# Machine-learning estimates

crystal & symmetry & case & theory & formation energy E$_f$ [eV] \\
\hline
Bi$_2$Co$_3$O$_{12}$Y$_3$ & C2/c & v$_{\mathrm{Y}}^{×}$ defect, Y-rich & ML-r2SCAN & 11.4 \\
CoMnTe$_6$ & R-3 & v$_{\mathrm{Te}}^{×}$ defect, Te-rich & ML-r2SCAN+rVV10 & 0.8 \\
Li2ScO4 & C2/c & neutral O vacancy, O-rich & ML-r2SCAN & 0.2 \\
AgBi$_6$S$_9$ & C2/m & v$_{\mathrm{Ag}}^{×}$ defect, Ag-rich & ML-r2SCAN+rVV10 & -0.2 \\